Predictions of a model fitted to DFT for real and hypothetical materials (not simulated directly).

## a-Ga44Te37S19
ML-r2SCAN+rVV10 results
remark: a learned potential made the glass
Young's modulus: 37 GPa

## a-Si61B16C16Fe7 (2.537 g/cc)
ML-r2SCAN+rVV10 results
remark: a learned potential made the glass
Young's modulus: 167 GPa

## amorphous Co47W39Ta14
ML-r2SCAN results
remark: a learned potential made the glass; the modulus is about 15% above a fully relaxed glass's
Young's modulus: 191 GPa

## amorphous Zn29Si28Ga24Sb19 oxide
ML-r2SCAN+rVV10 results
remark: a learned potential made the glass
Young's modulus: 83 GPa

## amorphous 65La2O3–35Nb2O5 (mol%)
ML-r2SCAN+rVV10 results
remark: a learned potential made the glass
Young's modulus: 79 GPa

## amorphous Si73Ba17Al10 oxynitride with 36% N
ML-r2SCAN+rVV10 results
remark: a learned potential made the glass
Young's modulus: 98 GPa

## Hf22.5Zr11.1Bi5.9O29.7N30.9 glass
ML-r2SCAN+rVV10 results
remark: a learned potential made the glass
Young's modulus: 139 GPa

## amorphous 45HfO2–36ZrO2–19ZnO (mol%)
ML-r2SCAN+rVV10 results
remark: a learned potential made the glass
Young's modulus: 136 GPa

## a-C53Si47 (2.772 g/cc)
ML-r2SCAN+rVV10 results
remark: a learned potential made the glass
Young's modulus: 290 GPa

## a-Ge39Se33Te28
ML-r2SCAN+rVV10 results
remark: a learned potential made the glass
Young's modulus: 22 GPa

## Ga51Au27P22 metallic glass
ML-r2SCAN results
remark: a learned potential made the glass; the modulus is about 15% above a fully relaxed glass's
Young's modulus: 73 GPa

## amorphous 47.7Ta2O5–26.6HfO2–17.2SiO2–8.6Sc2O3 (mol%)
ML-r2SCAN+rVV10 results
remark: a learned potential made the glass
Young's modulus: 98 GPa

## amorphous 56Ta2O5–44B2O3 (mol%)
ML-r2SCAN+rVV10 results
remark: a learned potential made the glass
Young's modulus: 72 GPa

## amorphous 57.8Al2O3–14.7P2O5–27.6SiO2 (mol%)
ML-r2SCAN+rVV10 results
remark: a learned potential made the glass
Young's modulus: 106 GPa

## a-Zr0.59Y0.25Hf0.16O1.272N0.402
ML-r2SCAN+rVV10 results
remark: a learned potential made the glass
Young's modulus: 138 GPa

## amorphous Ge65Ca35 at 2.738 g/cm³
ML-r2SCAN+rVV10 results
remark: a learned potential made the glass
Young's modulus: 79 GPa